{"formula": "HfZnF₆", "sg": "#225", "xc": "ML-DFT-HSE06", "refractive index": 1.408}
{"formula": "sodium metaborate", "sg": "#122", "xc": "ML-HSE06, of the electrons alone, at long wavelengths", "refractive index": 1.630}
{"formula": "AgNiTeO₆", "sg": "#102", "xc": "ML-DFT-HSE06", "refractive index": 2.85}
{"formula": "YScAs₂O₈", "sg": "#119", "xc": "ML-DFT-HSE06", "refractive index": 1.85}
{"formula": "In₂GeS₄", "sg": "#12", "xc": "ML-DFT-r2SCAN", "refractive index": 3.22}
{"formula": "sodium hexafluoroyttrate", "sg": "#14", "xc": "ML-DFT-r2SCAN", "refractive index": 1.402}
{"formula": "ordered Hf₀.₂₅Ti₀.₇₅O₂", "sg": "#3", "xc": "ML-r2SCANh, of the electrons alone, at long wavelengths", "refractive index": 2.37}
{"formula": "CoMg₂As₂O₈", "sg": "#64", "xc": "ML-HSE06, on the structure from r2SCAN+U, of the electrons alone, at long wavelengths", "refractive index": 1.75}